# Properties predicted by machine learning for known or invented materials

Na4BaAs2 (R-3m) was studied in ML-HSE06, where its estimated band gap equals 1.28 eV.

melt-quenched amorphous Sb41Ga16Se43 was studied in ML-r²SCAN+D3 (remark: a learned potential made the glass), where its formation energy equals -0.25 eV/atom.

The (213) surface of AgBTe2 (I-42d) was studied in ML-r2SCAN, where its surface energy equals 0.27 J/m2.

Within ML-PBEsol, La3Sr3Si4 (Amm2) is found to have a shear modulus of 29.8 GPa.